Machine-learning estimates, not calculations

With ML-estimated r²SCAN+rVV10, we obtain for a NiSb2(010) (Pnnm)/TiC(100) (Fm-3m) stack an interfacial work of separation of 1.18 J/m².

With ML-estimated r²SCAN+rVV10, we obtain for R-3m RbLaSe2(10-14) on I-42d CuInTe2(110) an interfacial work of separation of 0.41 J/m².

With ML-estimated r²SCAN+rVV10, we obtain for a Ni3B(010) (Pnma)/V(110) (Im-3m) stack an interfacial work of separation of 5.67 J/m².

Calculations on R-3m Y2C(0001) on P6/mmm TiB2(10-11) with ML-estimated r²SCAN+rVV10 yield an interfacial work of separation of 2.84 J/m².

With ML-estimated r²SCAN+rVV10, we obtain for a Cr2O3(0001) (R-3c)/CaMg2Bi2(0001) (P-3m1) stack an interfacial work of separation of 2.77 J/m².

With ML-estimated r²SCAN+rVV10, we obtain for a Nb3Sn(111) (Pm-3n)/PdCoO2(0001) (R-3m) stack an interfacial work of separation of 5.03 J/m².

With ML-estimated r²SCAN+rVV10, we obtain for a HfSe2(0001) (P-3m1)/GeSb2Te4(0001) (R-3m) stack an interfacial work of separation of 0.25 J/m².

Calculations on a CoSi(110) (P2_13)/NiSb2(101) (Pnnm) stack with ML-estimated r²SCAN+rVV10 yield an interfacial work of separation of 1.78 J/m².

Calculations on a RuAl(110) (Pm-3m)/Co(10-10) (P6_3/mmc) stack with ML-estimated r²SCAN+rVV10 yield an interfacial work of separation of 4.22 J/m².

With ML-estimated r²SCAN+rVV10, we obtain for Y(0001) on BeO(10−10) (wurtzite structure) (remark: this method failed a lab check: a work of adhesion's change between two substrates) an interfacial work of separation of 0.92 J/m².

With ML-estimated r²SCAN+rVV10, we obtain for a CuPd(110)/BN(0001) (layered boron nitride type) stack (remark: this method failed its lab check) an interfacial work of separation of 0.53 J/m².

Calculations on a Cd(0001) (P6_3/mmc)/Pt2Si(101) (I4/mmm) stack with ML-estimated r²SCAN+rVV10 yield an interfacial work of separation of 2.08 J/m².

With ML-estimated r²SCAN+rVV10, we obtain for an Y2BiO2(103) (I4/mmm)/BaMg2P2(0001) (P-3m1) stack (remark: this method failed a lab check: work of separation) an interfacial work of separation of 1.03 J/m².

With ML-estimated r²SCAN+rVV10, we obtain for a TiSe(10-10) (P6_3/mmc)/YbSi2(11-21) (P6/mmm) stack an interfacial work of separation of 1.22 J/m².

With ML-estimated r²SCAN+rVV10, we obtain for I4/mmm Cs2HgO2(001) on Pm-3m SrTiO3(100) an interfacial work of separation of 0.39 J/m².

With ML-estimated r²SCAN+rVV10, we obtain for an YPt3(110) (Pm-3m)/Cu(100) (Fm-3m) stack an interfacial work of separation of 3.71 J/m².

Calculations on a LaMg2(110) (Fd-3m)/Dy(0001) (P6_3/mmc) stack with ML-estimated r²SCAN+rVV10 yield an interfacial work of separation of 1.93 J/m².

With ML-estimated r²SCAN+rVV10, we obtain for a ThSe(100) (Fm-3m)/CuFeO2(01-12) (R-3m) stack (remark: this method failed a lab check: work of separation) an interfacial work of separation of 1.69 J/m².

Calculations on a TiRu(111) (Pm-3m)/TiW(111) (Fd-3m) [bcc (111)] stack with ML-estimated r²SCAN+rVV10 yield an interfacial work of separation of 6.88 J/m².

With ML-estimated r²SCAN+rVV10, we obtain for an Au(111) (Fm-3m)/YCuS2(001) (Pnma) stack (remark: this method failed a lab check: work of separation) an interfacial work of separation of 0.74 J/m².

With ML-estimated r²SCAN+rVV10, we obtain for a TaBO4(110) (I4_1/amd)/Sr2Sn(001) (Pnma) stack an interfacial work of separation of 1.03 J/m².

Calculations on a PbS(100) (Fm-3m)/AlGaAs2(100) (P-4m2) [zincblende (110)] stack with ML-estimated r²SCAN+rVV10 yield an interfacial work of separation of 0.54 J/m².

Calculations on a Pt3Sn(111)/W5Si3-structured W5Si3(101) stack with ML-estimated r²SCAN+rVV10 (remark: this method has passed no lab check, and failed one on pairs that react) yield an interfacial work of separation of 3.65 J/m².

With ML-estimated r²SCAN+rVV10, we obtain for a Mn5Ge3(10-10) (P6_3/mcm)/Nb3Au(110) (Pm-3n) stack an interfacial work of separation of 3.81 J/m².

With ML-estimated r²SCAN+rVV10, we obtain for I4/mcm W2B(211) on Fm-3m Ag(100) an interfacial work of separation of 2.69 J/m².

With ML-estimated r²SCAN+rVV10, we obtain for a NiSi(011) (Pnma)/IrGe(001) (Pnma) stack an interfacial work of separation of 2.82 J/m².

Calculations on a FeSi(110) (P2_13)/GdGaO3(100) (Pnma) stack with ML-estimated r²SCAN+rVV10 yield an interfacial work of separation of 1.43 J/m².

With ML-estimated r²SCAN+rVV10, we obtain for an AgScO2(0001) (R-3m)/MgMoN2(0001) (P6_3/mmc) stack an interfacial work of separation of 3.01 J/m².

With ML-estimated r²SCAN+rVV10, we obtain for a Ga4GeO8(001) (C2/m)/LaCuO2(11-20) (R-3m) stack an interfacial work of separation of 1.45 J/m².

With ML-estimated r²SCAN+rVV10, we obtain for a RuGa2(010) (Fddd)/CuInSe2(110) (I-42d) stack an interfacial work of separation of 1.32 J/m².

Calculations on a MgSb2O6(100) (P4_2/mnm)/BaSnO3(100) (Pm-3m) stack with ML-estimated r²SCAN+rVV10 yield an interfacial work of separation of 1.09 J/m².

With ML-estimated r²SCAN+rVV10, we obtain for Fm-3m GeTe(110) on R-3c Ba3W2O9(01-12) an interfacial work of separation of 0.5 J/m².